Surrogate-model predictions

Calculations on a Cr–Ag defect pair (Crᵢ–Ag_Zn) in zincblende zinc sulfide (space group F4̄3m) with surrogate DFT-HSE06 yield an E_bind for Fermi energy at the conduction band edge (isolated defects minus complex) of 0.22 eV.
Calculations on Ga on N's site next to Mn on Al's site in wurtzite AlN (space group P63mc) with surrogate DFT-HSE06 yield an E_bind for Ga_N[2-] + Mn_Al[-] -> (Ga_N–Mn_Al)[3-] (isolated defects minus complex) of -0.65 eV.
Calculations on a Ni–Lu defect pair (Niᵢ–Lu_Hf) in ferroelectric orthorhombic hafnium oxide with surrogate DFT-HSE06 yield an E_bind for Fermi energy at mid-gap (isolated defects minus complex) of 0.36 eV.
With ML-estimated DFT-HSE06, we obtain for a Sr–Cu defect pair (SrAl–CuAl) in theta-alumina an E_bind for neutral defects (isolated defects minus complex) of 0.86 eV.
Calculations on a Cu–C defect pair (Cuᵢ–C_Ge) in diamond-cubic germanium with estimated DFT-HSE06 yield an E_bind for C_Ge[0] + Cuᵢ[+] -> (C_Ge–Cuᵢ)[+] (isolated defects minus complex) of 0.03 eV.
With ML-predicted DFT-HSE06, we obtain for an Y–Ge defect pair (YHf–GeHf) in HZO (space group Pc) (an ordered alloy) an E_bind for Fermi energy at mid-gap (isolated defects minus complex) of 0.19 eV.
With ML-DFT-HSE06, we obtain for a Li–Ba defect pair (Liᵢ–Ba_Ti) in rutile titanium dioxide (space group P4₂/mnm) an E_bind for Ba_Ti[2-] + Liᵢ[+] -> (Ba_Ti–Liᵢ)[-] (isolated defects minus complex) of 0.14 eV.
Calculations on a vacancy–Ca defect pair (VAs–CaGa) in zincblende gallium arsenide with surrogate DFT-HSE06 yield an E_bind for Ca_Ga[-] + Vac_As[+] -> (Ca_Ga–Vac_As)[0] (isolated defects minus complex) of 1.2 eV.
Calculations on a Cu–Te defect pair (Cuᵢ–Te_Si) in diamond cubic silicon (space group Fd3̄m) with ML-estimated DFT-HSE06 yield an E_bind for neutral defects (isolated defects minus complex) of 0.61 eV.
With surrogate DFT-HSE06, we obtain for a Ti–In defect pair (TiSn–InSn) in α-tin monoxide (space group P4/nmm) an E_bind for Fermi energy at mid-gap (isolated defects minus complex) of -0.01 eV.
With ML-predicted DFT-HSE06, we obtain for interstitial Cl next to a substitutional vanadium impurity at the C site in 4H-silicon carbide (space group P6₃mc) an E_bind for vanadium_C[+] + Clᵢ[+] -> (vanadium_C–Clᵢ)[2+] (isolated defects minus complex) of 0.47 eV.
Calculations on Zn on Y's site next to Zn on Y's site in cubic Y2O3 (space group Ia-3) with ML-estimated DFT-HSE06 yield an E_bind for Zn_Y[0] + Zn_Y[+] -> (Zn_Y–Zn_Y)[+] (isolated defects minus complex) of 1.18 eV.